These calculated values have been blurred a little, so none is exact.

For the barrier height for electrons going from HfO$_2$ to ZnO of ZnO(10$\bar{1}$0) on top of HfO$_2$(001) (Pbca), approximate r²SCAN+rVV10 with HSE06 band edges yields -2.17 eV.
For a pair made of substitutional sodium on the cadmium site and substitutional sodium on the cadmium site ($\mathrm{Na_{Cd}}$–$\mathrm{Na_{Cd}}$) in CdTe, the association energy for ($\mathrm{Na_{Cd}}$-$\mathrm{Na_{Cd}}$)[−2] formed from $\mathrm{Na_{Cd}}$[−1] + $\mathrm{Na_{Cd}}$[−1] (positive if bound) expected from approximate r2SCAN meta-GGA is about -0.49 eV.
Approximate r2SCAN meta-GGA puts the E$_m$ (3D) for interstitial cobalt diffusion in diamond-cubic C (Fd$\bar{3}$m, q=+1, unpaired electrons: 2) at about 0.35 eV.
The energy barrier for migration along [0 0 1] that approximate r2SCAN meta-GGA assigns to interstitial chromium diffusion in β-Ga$_2$O$_3$ (C2/m, q=+3, unpaired electrons: 3) (remark: In r2SCAN a form with the displaced host atom further from the guest, or the host further rearranged, lies up to 0.3 eV below the lowest compact form; By the program's test, r2SCAN's top is a crossing of two electronic states, and not a smooth saddle) is about 1.0 eV.
With the approximate HSE06 hybrid DFT functional, the association energy for neutral pair from neutral constituents (positive if bound) for a pair made of substitutional arsenic on the silicon site and substitutional boron on the carbon site ($\mathrm{As_{Si}}$–$\mathrm{B_{C}}$) in 4H-SiC works out to about 4.05 eV.
According to approximate r2SCAN meta-GGA, the solute segregation energy ΔE$_{seg}$ referenced to a bulk-like site in Si for Ge on (110) Si with Bi substitution for either Ge or Si at the interface (sheet concentration of 0.8×10¹⁴ atoms/cm²) equals 0.0 eV.
What does approximate HSE06 hybrid DFT give for the association energy for ($\mathrm{Al_{Sn}}$-$\mathrm{N_{O}}$)[+4] formed from $\mathrm{Al_{Sn}}$[0] + $\mathrm{N_{O}}$[+4] (positive if bound) of a pair made of substitutional aluminum on the tin site and substitutional nitrogen on the oxygen site ($\mathrm{Al_{Sn}}$–$\mathrm{N_{O}}$) in rutile SnO$_2$ (P4$_2$/mnm) (remark: N_O(+4) may not be converged; the host may rearrange around N_O(+4))? about 4.30 eV.
[approximate HSE06 hybrid DFT] The solute segregation energy ΔE$_{seg}$ referenced to a bulk-like site in Si for substitutional Sb on the Si site at the GaP/Si(001) interface (sheet concentration of 1.69×10¹⁴ atoms/cm²) is about 0.0 eV.
The relative energy when substituting for Si in the bulk-like region of Si (main interface site = 0) that approximate HSE06 hybrid DFT assigns to Ge on (110) Si with Al substitution for either Ge or Si at the interface (sheet concentration of 1.59×10¹⁴ atoms/cm²) is about 0.60 eV.
Q: What is the approximate r²SCAN (VASP, relaxed, spin orbit: False) dopant segregation energy referenced to the bulk for the In_Si defect coordinated to 1 Ti and 4 Si at site 2 in plane 2 of Si/a-Ti$_{0.50}$Si$_{0.50}$ junction sample 3? A: about -1.33 eV.
According to approximate HSE06 + SOC, the barrier height for holes going from Hg$_{0.5}$Zn$_{0.5}$S$_{0.125}$Se$_{0.875}$ to Hg$_{0.125}$Zn$_{0.8125}$Cd$_{0.0625}$S for the Hg$_{0.5}$Zn$_{0.5}$S$_{0.125}$Se$_{0.875}$/Hg$_{0.125}$Zn$_{0.8125}$Cd$_{0.0625}$S heterojunction, coherently strained to (110)-oriented MgS equals 0.8 eV.
The barrier height Φ$_{Bn}$ obtained with approximate r²SCAN with HSE06 band edges for ZrNi$_2$Ga/InAlAs$_2$(110) (remark: this method failed its lab check) is 0.5 eV.
System: Be on Al's site next to S on N's site in wurtzite AlN (P63mc) (remark: at or just beyond a band edge in HSE06); functional: approximate r2SCAN meta-GGA; E(−1/0) - E$_{VBM}$: about 5.09 eV.
When Gd on 3C-SiC(001) (remark: this method failed its lab check; 4f levels left out) is treated with approximate r²SCAN with HSE06 band edges, the barrier height Φ$_{Bn}$ is 0.7 eV.
Result for monoclinic ZrO$_2$(11$\bar{1}$) on top of TaON(11$\bar{1}$), approximate r²SCAN+rVV10 with HSE06 band edges level, barrier height for electrons going from TaON to ZrO$_2$: about 0.45 eV.
In the case of the Cu$_2$GeTe$_3$(010)/AgScO$_2$(01$\bar{1}$2) contact (remark: this method failed a lab check: a barrier's change between two metals on one substrate), the barrier height Φ$_{Bn}$ from approximate r²SCAN+rVV10 with HSE06 band edges is 1.40 eV.
Approximate r2SCAN meta-GGA puts the upper-bound estimate of the (2 0 1) in-plane migration energy barrier for the fluorine–vacancy pair moving on the oxygen sublattice in β-Ga$_2$O$_3$ (C2/m, q=+1) at 4.16 eV.
Applied to a pair made of substitutional aluminum on the magnesium site and substitutional gallium on the magnesium site ($\mathrm{Al_{Mg}}$–$\mathrm{Ga_{Mg}}$) in MgO, approximate HSE06 hybrid DFT gives the association energy for neutral pair from neutral constituents (positive if bound) as 1.7 eV.
